| crystal | symmetry | case | method | remark | result |
|---|---|---|---|---|---|
| MgInGaO₄ | Cmcm, orthorhombic | (010) surface plane, from the bulk band edges | ML-HSE06 | - | ionization energy 8.9 eV |
| Zr7Sc4CrSi2Ge8 | P21/c | - | ML-r2SCAN | - | predicted band gap 0.0 eV |
| film of Cd(0001) on ZnSnP₂(101) | - | - | ML-r²SCAN+rVV10 with HSE06 band edges | this method failed a lab check | electron barrier 1.0 eV |
| Cr2IrB2 | Cmcm | - | ML-r2SCAN | - | energy of formation -0.3 eV/atom |
| Au₀.₉₀₆₂₅Sn₀.₀₉₃₇₅/GaAs₀.₇₅Sb₀.₂₅ interface grown on GaAs(001) | - | - | ML-HSE06 + spin-orbit coupling | this method failed a lab check | hole barrier from the first layer into the second -0.3 eV |
| Sc₃VSn₄O₈ | R3̄m, rhombohedral | - | ML-r²SCAN+U | - | predicted band gap 0.0 eV |
| Cs₂RbMo₃I₁₂F₆ | P4/m, tetragonal | - | ML-r²SCAN+U+rVV10 | - | bulk modulus 13 GPa |
| Na₄ZnTeS₂ | P1̄, triclinic | temperature: 300 | ML-r2SCAN | - | mean lattice thermal conductivity with one isotope of each element at 300 K by the Boltzmann equation in r2SCAN 0.9 W/(m K) |
| C12H9ClFNO3 | P-1 | - | ML-r²SCAN+rVV10 | - | hole mass 10 m_e |
| MgCN₂ | R3̄m, rhombohedral | platinum incorporated on the magnesium sublattice (Pt_Mg), at the allowed chemical potentials that minimize its formation energy | ML-r²SCAN with HSE06 band edges | further charges may be stable | formation energy with Fermi level in mid gap 4.5 eV |
| CaY₃Si₃Pt₁₀ | P2₁, monoclinic | - | ML-r2SCAN | - | shear modulus 55 GPa |
| fcc Pt | - | dilute Si impurity | ML-r2SCAN | - | heat of solution from its element -1.4 eV |
| C₂₂H₁₈Al₄I₄N₄S₂ | P1̄, triclinic | - | ML-r²SCAN+rVV10 | - | mean electron mass 7 m_e |
| CdCl₂ | Ibam, orthorhombic | zinc incorporated on the cadmium sublattice (Zn_Cd) | ML-r²SCAN+rVV10 with HSE06 band edges | further charges may be stable | transition level above valence band (0/-1) 4.8 eV |
| β-Al₀.₇₅In₀.₅Ga₀.₇₅O₃/β-Al₁.₅Ga₀.₅O₃ interface grown on β-Al₁.₅In₀.₅O₃(001) | - | - | an ML model of a dielectric-dependent hybrid + spin-orbit coupling | this method failed a lab check | electron barrier from the first layer into the second 1.2 eV |
| RbCeMnTe₃ | Cmcm, orthorhombic | (100) surface plane | ML-r²SCAN+rVV10 | - | surface energy 0.5 J/m2 |
| β-Al0.5In0.25Ga1.25O3/β-Al1.25In0.25Ga0.5O3 on β-Al1.5Ga0.5O3(010) | - | - | an ML model of a dielectric-dependent hybrid + spin-orbit coupling | this method failed a lab check | electron barrier from the first layer into the second 0.6 eV |
| Fm-3m Ag(111) on P63mc PbI2(0001) | - | - | ML-r²SCAN+rVV10 | this method failed a lab check | work of separation 0.4 J/m² |
| amorphous Sb49Se22Te29 | - | - | ML-r2SCAN | a learned potential made the glass | static dielectric constant 42 |
| melt-quenched amorphous Si–Sc–O–N (27.6 at.% Si, 11.3 at.% Sc, 39.1 at.% O and 22 at.% N) | - | - | ML-HSE06 | a learned potential made the glass | predicted gap with tail states 4.2 eV |
| BaGe(BO₃)₂ | R3̄, rhombohedral | - | ML-r²SCAN+U, with HSE06's ε∞ | - | static permittivity 10 |
| RaHf₁₅O₃₁ | P1, triclinic | - | ML-PBE0 | - | predicted band gap 6.5 eV |
| AlAs₀.₁₈₇₅Sb₀.₈₁₂₅/Al₀.₀₆₂₅Ga₀.₉₃₇₅Sb interface grown on GaSb(001) | - | - | ML-HSE06 + spin-orbit coupling | this method failed a lab check | electron barrier from the first layer into the second -0.3 eV |
| Zr₅Al₄O₁₆ | C2/m, monoclinic | - | ML-r2SCAN | - | shear modulus 77 GPa |
| LaGa₃O₆ | Cmc2₁, orthorhombic | lanthanum diffusing interstitially, ion charge: 4, path: the easiest | ML-HSE06 on a learned potential's paths | - | migration barrier 1.2 eV |
| melt-quenched amorphous FeSbS (atomic ratio Fe:Sb:S = 63:17:20) | - | - | ML-r²SCAN with HSE06's shift | a learned potential made the glass; this method failed a lab check | predicted Tauc gap 2.3 eV |
| melt-quenched amorphous Hf–B–Ge–O (17.6 at.% Hf, 11.3 at.% B, 6.3 at.% Ge and 64.8 at.% O) | - | - | ML-r²SCAN with HSE06's shift | a learned potential made the glass; this method failed a lab check | predicted Tauc gap 5.6 eV |
| B1 ErAs | - | - | ML-r2SCAN | 4f levels left out | predicted band gap 0.0 eV |
| CdS | P6₃mc, hexagonal | lanthanum incorporated on the cadmium sublattice (La_Cd), at the allowed chemical potentials that minimize its formation energy | ML-r²SCAN+rVV10 with HSE06 band edges | further charges may be stable | formation energy with Fermi level in mid gap 0.5 eV |
| I-4 Ni3P(110) on Fm-3m NdN(100) | - | - | ML-r²SCAN+rVV10 with HSE06 band edges | this method failed a lab check; 4f levels left out | electron barrier -0.3 eV |
| BaRh₂Ga | R3̄m, rhombohedral | (123̄2) surface plane | ML-r2SCAN | - | surface energy 1.0 J/m2 |
| Sr3La2Mg3Bi4O15 | Immm | - | ML-r2SCAN | without LO-TO splitting | top optical phonon 686 cm-1 |